Estimates for ideal, clean interfaces

## anti-K2NiF4-type Ca4Bi2O(001) on cubic SrS(100)
ML-predicted r2SCAN+rVV10 results
work of separation W_sep: 0.4 J m⁻²

## tetragonal Si3Ge(210) [diamond structure (310)] on tetragonal Pb2ZrTiO6(100) [perovskite (110)]
ML-predicted r2SCAN+rVV10 results
work of separation W_sep: 2.1 J m⁻²

## monoclinic InTaO4(110) on tetragonal Zr3GeO8(001)
ML-predicted r2SCAN+rVV10 results
work of separation W_sep: 1.4 J m⁻²

## cubic NdSe(100) on trigonal PtS2(0001)
ML-predicted r2SCAN+rVV10 results
remark: this method failed a lab check: work of separation
work of separation W_sep: 1.3 J m⁻²

## orthorhombic GeSe(100) on hexagonal KSnAs(10-10)
ML-predicted r2SCAN+rVV10 results
work of separation W_sep: 0.5 J m⁻²

## P-6m2 WN(0001) on Pm-3m LaSn3(100)
ML-predicted r2SCAN+rVV10 results
work of separation W_sep: 3.5 J m⁻²

## P4/mmm BaNb4O6(001) on P6/mmm AlB2(10-12)
ML-predicted r2SCAN+rVV10 results
work of separation W_sep: 2.1 J m⁻²

## La(001) bonded to V-ended V3Si(001)
ML-predicted r2SCAN+rVV10 results
remark: this method has passed no lab check, and failed one on pairs that react
work of separation W_sep: 2.7 J m⁻²

## rhombohedral NaLuS2(0001) on tetragonal LuPO4(100)
ML-predicted r2SCAN+rVV10 results
work of separation W_sep: 0.4 J m⁻²

## body-centered cubic W(100) on antifluorite Rh2P(100)
ML-predicted r2SCAN+rVV10 results
work of separation W_sep: 5.7 J m⁻²

## hexagonal Dy(10-11) on cubic LaH2(111)
ML-predicted r2SCAN+rVV10 results
work of separation W_sep: 1.6 J m⁻²

## tetragonal Ta4N5(001) on monoclinic NbAs2(20-1)
ML-predicted r2SCAN+rVV10 results
work of separation W_sep: 1.7 J m⁻²

## P42/mnm RuO2(100) on Fm-3m Cu(100)
ML-predicted r2SCAN+rVV10 results
work of separation W_sep: 2 J m⁻²

## F-43m GaAs(110) on I41/a SrAu2O4(110)
ML-predicted r2SCAN+rVV10 results
work of separation W_sep: 1.8 J m⁻²

## hexagonal BaAg5(0001) on SnSe(010) (Cmcm)
ML-predicted r2SCAN+rVV10 results
remark: this method failed a lab check: work of separation
work of separation W_sep: 0.9 J m⁻²

## cubic V3Sn(100) on orthorhombic CsS(101)
ML-predicted r2SCAN+rVV10 results
remark: this method failed a lab check: work of separation
work of separation W_sep: 1.6 J m⁻²

## Immm LiC(112) on Fm-3m Li2Te(111)
ML-predicted r2SCAN+rVV10 results
work of separation W_sep: 0.6 J m⁻²

## CuPd(110) bonded to MgB2(10−11)
ML-predicted r2SCAN+rVV10 results
remark: this method has passed no lab check, and failed one on pairs that react
work of separation W_sep: 3.3 J m⁻²

## face-centered cubic Pt(111) on hexagonal NbSi2(10-10)
ML-predicted r2SCAN+rVV10 results
work of separation W_sep: 4.9 J m⁻²

## tetragonal FePt(001) on TaN(11-20) (P-6m2)
ML-predicted r2SCAN+rVV10 results
work of separation W_sep: 4 J m⁻²

## pyrochlore Bi2Ir2O7(111) on cubic PbS(111)
ML-predicted r2SCAN+rVV10 results
remark: this method failed a lab check: work of separation
work of separation W_sep: 0.7 J m⁻²

## rhombohedral Y2C(0001) on cubic Cu3VS4(110)
ML-predicted r2SCAN+rVV10 results
remark: this method failed a lab check: work of separation
work of separation W_sep: 2.2 J m⁻²

## hexagonal Ru(10-10) on β-BeO2H2(011)
ML-predicted r2SCAN+rVV10 results
remark: this method failed a lab check: work of separation
work of separation W_sep: 0.8 J m⁻²

## Ni(001) bonded to Si2N2O(010)
ML-predicted r2SCAN+rVV10 results
remark: this method failed its lab check
work of separation W_sep: 2.6 J m⁻²